Predictions of a model fitted to DFT for known or invented materials (not first-principles results):

When AuFe5Zn6 (R-3m, #166) is calculated with ML-r2SCAN, the luminous transmittance T_lum for a 10 nm thin film is 29 %.
When Mn2Ni4Pt7Rh (F-43m, #216) is calculated with ML-r2SCAN, the luminous transmittance T_lum for a 10 nm thin film is 18 %.
We ran ML-r2SCAN on Ag5Al9Mg6Pd2 (I4mm, #107) and found that its luminous transmittance T_lum for a 10 nm thin film is 18 %.
We ran ML-r2SCAN on AlSi3Sr2Zn4 (P-4m2, #115) and found that its luminous transmittance T_lum for a 10 nm thin film is 21 %.
When La21Co8Sn7C12 (Fm-3m) is calculated with ML-r2SCAN, the luminous transmittance T_lum for a 10 nm thin film is 30 %.
We ran ML-r2SCAN on GaIr2La (Fm-3m, #225) and found that its luminous transmittance T_lum for a 10 nm thin film is 27 %.
When Ge4La2Mn3Sn (P-4m2, #115) is calculated with ML-r2SCAN, the luminous transmittance T_lum for a 10 nm thin film is 22 %.
When AlTa3 (P4/mmm, #123) is calculated with ML-r2SCAN, the luminous transmittance T_lum for a 10 nm thin film is 18 %.